amorphous Zn69Al31 oxynitride with 35% N by ML-r²SCAN+rVV10 (remark: a learned potential made the glass) => formation energy -1.58 eV/atom
a-Si₀.₈₆Al₀.₀₉Zr₀.₀₅OxNy (N/(N+O) = 0.63) by ML-r²SCAN+rVV10 (remark: a learned potential made the glass) => formation energy -1.74 eV/atom
a-P₀.₆₇La₀.₂₉Hf₀.₀₄O₂.₁₉ by ML-r²SCAN+rVV10 (remark: a learned potential made the glass) => formation energy -2.90 eV/atom
a-Si₁₃Sn₂₃Te₆₄ by ML-r²SCAN+rVV10 (remark: a learned potential made the glass) => formation energy -0.04 eV/atom
amorphous B77Mg11Si8Pd4 oxide by ML-r²SCAN+rVV10 (remark: a learned potential made the glass) => formation energy -2.55 eV/atom
amorphous Lu55Ga27Si10In8 oxide by ML-r²SCAN+rVV10 (remark: a learned potential made the glass) => formation energy -3.05 eV/atom
a-Si₄₄Zr₅₆ by ML-r²SCAN (remark: a learned potential made the glass) => formation energy -0.65 eV/atom
amorphous Nb93B7 oxide by ML-r²SCAN+rVV10 (remark: a learned potential made the glass) => formation energy -2.80 eV/atom